Estimated by a model fitted to DFT

Crystal & Functional & Remark & Work of separation [J/m²] \\
\hline
tetragonal TiSb$_2$ (110) on top of rhombohedral B (10$\bar{1}$1) & ML-predicted r2SCAN+rVV10 & this method failed a lab check: work of separation & 2.7 \\
cubic NbRh$_3$ (100) on top of orthorhombic CrB$_4$ (100) & ML-predicted r2SCAN+rVV10 & - & 6 \\
F-43m BeSe(100) on P4/mbm RbAlF4(001) & ML-predicted r2SCAN+rVV10 & - & 0.16 \\
Pm-3m HfRu(110) on Pbcn Mo2C(010) & ML-predicted r2SCAN+rVV10 & - & 4.45 \\
cubic LaCd (110) on top of cubic DyH$_2$ (111) & ML-predicted r2SCAN+rVV10 & - & 1.38 \\
orthorhombic WTe$_2$ (001) on top of cubic PbTe (100) & ML-predicted r2SCAN+rVV10 & this method failed a lab check: work of separation & 0.29 \\
Pm-3m HoRh(110) on P63/mmc NiSb(10-10) & ML-predicted r2SCAN+rVV10 & - & 2.21 \\
I41/a CaMoO4(112) on I41/a CaZnF4(112) & ML-predicted r2SCAN+rVV10 & - & 1.12 \\
orthorhombic TaNi$_3$ (001) on top of hexagonal AlN (10$\bar{1}$0) & ML-predicted r2SCAN+rVV10 & this method failed a lab check: work of separation & 2.67 \\
I4/mcm CuAl2(211) on Pnnm Pd2B(010) & ML-predicted r2SCAN+rVV10 & - & 2.98 \\
cubic Pd$_{16}$S$_7$ (110) on top of orthorhombic Rb$_2$ZnCl$_4$ (010) & ML-predicted r2SCAN+rVV10 & this method failed a lab check: work of separation & 0.61 \\
hexagonal LaGa$_2$ (0001) on top of orthorhombic PtSi (101) & ML-predicted r2SCAN+rVV10 & - & 3.03 \\
P-43m Cu3TaSe4(110) on R-3c InF3(01-12) & ML-predicted r2SCAN+rVV10 & - & 0.57 \\
rhombohedral Sb (0001) on top of hexagonal MoTe$_2$ (0001) & ML-predicted r2SCAN+rVV10 & this method failed a lab check: work of separation & 0.28 \\
cubic RuTe$_2$ (110) on top of tetragonal CuInTe$_2$ (110) & ML-predicted r2SCAN+rVV10 & - & 0.97 \\
cubic Al (100) on top of hexagonal Nb$_2$GaC (10$\bar{1}$0) & ML-predicted r2SCAN+rVV10 & - & 2.01 \\
orthorhombic KO (110) on top of tetragonal ZnSnP$_2$ (110) & ML-predicted r2SCAN+rVV10 & - & 0.69 \\
Pm-3m Ti3AlN(100) on Pm-3m HoHg(100) & ML-predicted r2SCAN+rVV10 & - & 2.68 \\
hexagonal WS$_2$ (0001) on top of orthorhombic Bi$_2$Al$_4$O$_9$ (010) & ML-predicted r2SCAN+rVV10 & - & 0.17 \\
cubic Rh (110) on top of tetragonal Hf$_3$Ge$_2$ (111) & ML-predicted r2SCAN+rVV10 & - & 5.35 \\
tetragonal AgGaSe$_2$ (101) on top of cubic NbFeSb (110) & ML-predicted r2SCAN+rVV10 & - & 1.66 \\
hexagonal CuS (0001) on top of hexagonal BaAg$_5$ (0001) & ML-predicted r2SCAN+rVV10 & - & 1.76 \\
cubic KI (100) on top of cubic Li$_2$S (111) & ML-predicted r2SCAN+rVV10 & - & 0.22 \\
Pm-3m ZrRu(110) on Pnma CaZrO3(001) & ML-predicted r2SCAN+rVV10 & this method failed a lab check: work of separation & 2.33 \\